Estimated by a model fitted to DFT

Calculations on a complex of tellurium at a silicon site and an iron atom at an interstitial site in diamond cubic Si (Fd-3m) with ML-HSE06 yield a complex binding energy for total charge +2 of 0.13 eV.
Calculations on Zr on Al's site next to interstitial Co in wurtzite AlN with estimated HSE06 yield an energy gain upon Zr_Al(-1) + Co_i(-1) → Zr_Al–Co_i(-2) of 1.02 eV.
With surrogate HSE06, we obtain for the Lu_B substitutional defect as a nearest neighbour of W at a site normally held by B in h-BN a binding energy of the neutral pair of 0.87 eV.
Calculations on a Be interstitial beside substitutional S on the O sublattice in HfZrO4 (Pc) (an ordered alloy) with estimated HSE06 (remark: shallow levels aren't counted) yield a location of ε(+8/+6) above the valence band edge of 0.86 eV.
With surrogate HSE06, we obtain for Lu on Si's site next to P on Si's site in β-Si3N4 (P63/m) a complex binding energy for total charge -4 of -0.81 eV.
Calculations on a complex of an O atom occupying a N site and Ta substituting for Ga in wurtzite GaN with surrogate HSE06 yield a binding energy (positive if they attract) (O_N(+1) + Ta_Ga(0) → O_N–Ta_Ga(+1)) of 0.28 eV.
With estimated r2SCAN, we obtain for substitutional H on the C sublattice diffusing with a C vacancy, q = -1 in C (Fd-3m) (diamond-cubic) a migration barrier of 3.6 eV.
With ML-HSE06, we obtain for the first-neighbour pair formed by the Ni interstitial and Zr on the Al sublattice in α-Al2O3 a E_B (neutral) of 0.89 eV.
With estimated HSE06, we obtain for a nearest-neighbor pair of Zn replacing a Sn atom and Be replacing a Sn atom in rutile SnO2 (P42/mnm) a charge-conserving binding energy for Be_Sn(0) + Zn_Sn(-1) → Be_Sn–Zn_Sn(-1) of 1.41 eV.
Calculations on the B_In-Sc_Ga pair in InGaZnO4 (P2/m) (an ordered alloy) with estimated HSE06 yield a binding energy (positive if they attract) (B_In(+2) + Sc_Ga(0) → B_In–Sc_Ga(+2)) of 0.3 eV.
Calculations on a complex of O at an interstitial site and a single Al atom replacing Hf at nearest-neighbour separation in monoclinic HfO2 (P21/c) with estimated HSE06 yield a binding energy of the neutral pair of 1.27 eV.
Calculations on the Al_Si-O_i complex in α-quartz SiO2 with estimated HSE06 yield a binding energy (positive if they attract) (Al_Si(+1) + O_i(+1) → Al_Si–O_i(+2)) of 1.77 eV.
With ML-r2SCAN, we obtain for vacancy-assisted I on As sites (with V_As) in the -1 charge state in In0.5Ga0.5As, with In and Ga in alternate (001) planes (the real alloy is mostly random) an activation energy for migration of 2.67 eV.
Calculations on the Sc_Si-Be_i complex in 4H-SiC (P63mc) with surrogate HSE06 yield a binding energy, neutral complex from neutral partners of 2.45 eV.
With ML-HSE06, we obtain for Cl substituting for O next to Si replacing an O atom in wurtzite ZnO (remark: shallow levels aren't counted) a transition level above valence band (+5/+3) of 0.07 eV.
Calculations on Ge(i) in the +2 charge state in GaSb (zinc-blende) with ML-estimated HSE06 yield a diffusion barrier of 1.21 eV.
Calculations on the I_O-Nb_Zr complex in monoclinic ZrO2 with ML-estimated HSE06 (remark: shallow levels aren't counted) yield a transition level above valence band (+5/+4) of 0.15 eV.
With ML-estimated HSE06, we obtain for sodium replacing a lanthanum atom paired with an oxygen interstitial in rhombohedral perovskite LaAlO3 a binding energy (positive if they attract) (between neutral defects) of 1.69 eV.
With ML-HSE06, we obtain for bromine at an oxygen site beside an aluminum atom occupying a lanthanum site in hexagonal La2O3 (P-3m1) (remark: shallow levels aren't counted) a transition level below conduction band (+3/+1) of 4.7 eV.
Calculations on the nearest-neighbour configuration of the Mg-on-Ga substitution and one Ni atom in an interstitial position in zinc-blende GaAs (F-43m) with ML-estimated HSE06 (remark: shallow levels aren't counted) yield an energy of the 0/-1 transition below the conduction band bottom of 0.8 eV.
With surrogate HSE06, we obtain for a single Mo atom replacing In and B on the In sublattice side by side in bixbyite In2O3 (remark: shallow levels aren't counted) a ε(+2/+1) referenced to the valence band edge of 2.44 eV.
Calculations on C on O's site next to a vacancy of Y in cubic Y2O3 (Ia-3) with ML-HSE06 (remark: shallow levels aren't counted) yield a transition level below conduction band (-4/-5) of 0.73 eV.
With ML-HSE06, we obtain for substitutional In on the Ge sublattice paired with a K atom at an interstitial site in germanium a binding energy (positive if they attract) (between neutral defects) of 1.18 eV.
Calculations on a complex of In on the Zn sublattice and Ga on the Se sublattice at nearest-neighbour separation in zinc-blende ZnSe (F-43m) with ML-predicted HSE06 (remark: shallow levels aren't counted) yield a transition level above valence band (+2/+1) of 0.17 eV.
Calculations on the Ge_In-Si_In pair in zinc-blende InP with surrogate HSE06 yield a binding energy evaluated at the conduction band's bottom of -0.34 eV.
With estimated HSE06, we obtain for a nearest-neighbor pair of a Li atom at an interstitial site and interstitial Co in molybdenite (MoS2) (P63/mmc) a fixed-charge binding energy for Co_i(+1) + Li_i(+1) → Co_i–Li_i(+2) of -0.35 eV.
With ML-estimated r2SCAN, we obtain for vacancy-mediated F_Te (V_Te partner) in charge state -1 in ZnTe (F-43m) (zinc-blende) a kinetic barrier to long-range diffusion of 2.1 eV.